Machine-learning estimates for materials that may not exist (not first-principles results):

C<sub>4</sub>H<sub>8</sub>F<sub>2</sub>GeO<sub>2</sub> (C2/c, No. 15) by ML-HSE06 -> electronic polarizability α<sub>e</sub> 12.1 Å³ per formula unit
Na<sub>4</sub>AlSnN<sub>2</sub> (P-6m2, No. 187) by ML-r2SCAN -> absorptive part of the interband relative permittivity at 3 eV 3.78
C<sub>11</sub>H<sub>7</sub>IMgN<sub>3</sub>O (P-1, No. 2) by ML-r2SCAN+rVV10 shifted to the HSE06 gap -> threshold energy for direct absorption of 10 per micrometer 2.76 eV
BaGeSi<sub>3</sub>O<sub>9</sub> (P-6c2, No. 188), P<sub>Si</sub>, in the growth that favours it most by ML-r2SCAN with HSE06 band edges (remark: further charges may be stable) -> formation energy at the VBM for charge state -1 7.53 eV